Estimated by a model fitted to DFT

Crystal & Space group & System & Functional & Remark & Result \\
\hline
silicon & - & nearest-neighbor pair of Bi replacing a Si atom and Ag on the Si site & estimated HSE06 & - & binding energy for Ag_Si(-1) + Bi_Si(0) → Ag_Si–Bi_Si(-1) 1.21 eV \\
polar orthorhombic HfO2 & - & La at a Hf site beside K on the Hf site & surrogate HSE06 & shallow levels aren't counted & ε(-1/-2) referenced to the valence band edge 1.16 eV \\
4H-SiC & P63mc & interstitial H atom in the first coordination shell of La at a site normally held by C & ML-estimated HSE06 & - & fixed-charge binding energy for La_C(-1) + H_i(+1) → La_C–H_i(0) 2.05 eV \\
α-Al2O3 & - & nearest-neighbour pair of the V_O defect and a single W atom replacing Al & ML-predicted HSE06 & - & binding energy of the complex formed via W_Al(+1) + v_O(+2) → W_Al–v_O(+3) 0.1 eV \\
α-quartz SiO2 & - & nearest-neighbor pair of F at an O site and Cu in place of one Si atom & ML-predicted HSE06 & - & complex binding energy, Cu_Si(-2) + F_O(+1) → Cu_Si–F_O(-1) 4.13 eV \\
β-Ga2O3 & C2/m & Mo_Ga-Sn_Ga complex & ML-predicted HSE06 & - & binding energy of the complex formed via Mo_Ga(+2) + Sn_Ga(+1) → Mo_Ga–Sn_Ga(+3) -0.72 eV \\
wurtzite GaN & - & first-neighbour pair formed by an extra Be atom between lattice sites and Si on the N sublattice & ML-predicted HSE06 & - & binding energy (positive if they attract) (Si_N(+1) + Be_i(+2) → Si_N–Be_i(+3)) -0.32 eV \\
HfZrO4 & Pc & 1NN complex of a single Li interstitial with one C atom in an interstitial position, an ordered alloy & ML-HSE06 & - & neutral complex dissociation energy 2.1 eV \\